* AgCa<sub>4</sub>SeZn<sub>2</sub> (R-3m): ML-r²SCAN density 3.90 g cm⁻³
* Co<sub>3</sub>MgSe<sub>4</sub> (P1), at 300 K: ML-r²SCAN specific-heat-weighted anharmonic phonon linewidth in percent of frequency 1.31